A fitted model's guesses for known or invented materials.

ML-r²SCAN+rVV10 run on Rb₃Sc₃PoSe₅ (Cm), (100) face finished: ionization potential = 2.4 eV